These calculated values have been blurred a little, so none is exact.

The approximate r2SCAN (VASP, relaxed) value of the ΔSBH for electrons for As_Si at the a-Ti₀.₆₂(Si,Ge)0.38/Si₀.₅Ge₀.₅ contact (sample 1, plane 4, site 2, neighbours: 2 Ge, 2 Si) is about -0.82 eV.
Our approximate r2SCAN (VASP, relaxed) estimate of the ΔSBH for electrons for sample 1 of the junction between amorphous Ti₀.₆₂(Si,Ge)0.38 and the underlying Si₀.₅Ge₀.₅ with one Sb atom in an interstice of the film (site 3, coordination shell of 3 Ti, 3 Ge and 3 Si) is -0.1 eV.
In approximate r2SCAN (VASP, relaxed, k points: 4), the ΔSBH for electrons associated with Se_Si at the a-Ti₀.₃₃(Si,Ge)0.67/Si₀.₅Ge₀.₅ contact (sample 4, plane 4, site 1, neighbours: 1 Ge, 3 Si) is -0.36 eV.
We consider C substituting for Ge in plane 1 (site 2, 4 Ge neighbors) at the a-Ni₀.₅₀Ge₀.₅₀/Ge interface, sample 1, for which the approximate r2SCAN (VASP, relaxed) ΔSBH for electrons is -0.04 eV.
Approximate HSE06+SOC | P_Si at the a-Ti₀.₅₀(Si,Ge)0.50/Si₀.₅Ge₀.₅ contact (sample 7, plane 4, site 1, neighbours: 3 Ge, 1 Si) | ΔSBH for electrons | -1.18 eV
For the ΔSBH for electrons of S_Si at the a-Ti₀.₅₀Si₀.₅₀/Si contact (sample 11, plane 2, site 3, neighbours: 3 Ti, 3 Si), approximate r2SCAN (Ansatz, on VASP's structure) yields about 0.16 eV.
Using approximate r2SCAN (VASP, relaxed), we find that the ΔSBH for electrons for Ga for Si in plane 3 (site 1, with 4 Si as neighbours) at a contact of amorphous Zr0.50Si0.50 on Si, sample 3 is about 0.46 eV.
Question: For In substituting for Si in plane 3 (site 3, 4 Si neighbors) at the a-Ti₀.₅₀Si₀.₅₀/Si interface, sample 7, what is the ΔSBH for electrons in approximate HSE06+SOC? Answer: about 0.4 eV.
